Estimates for ideal, clean interfaces

ML-predicted r²SCAN+rVV10 run on Fm3̄m Th(111) on top of I4̄2m Cu₂ZnSiTe₄(001) (remark: this method failed a lab check: work of separation) finished: work of separation = 1.64 J/m²
ML-predicted r²SCAN+rVV10 run on Im3̄m Fe(110) on top of P2/c MgWO₄(010) (remark: this method failed a lab check: work of separation) finished: work of separation = 1.03 J/m²